Estimates, from a fitted model

For each compound: ML-estimated resistivity [μΩ cm]; ML-estimated thermal expansion coefficient [10⁻⁶/K]
Ti₂HgTe₄ = 231 16.9
Sm(BGe)₂ = 37.0 10.3
Zr₄Pr₂O (Fd3̄m) = 106 10.0
MnEr₆Te₂ = 175 13.8
Mg₀.₀₁Zr₀.₉₉H₁.₉₆ = 39.0 8.9
Ca₃Si₀.₁₅Ge₃.₈₅Ir₄ = 414 9.6
SmNi₉Si₄ = 86 11.8
FeP₀.₃Sb₀.₇ = 179 14.0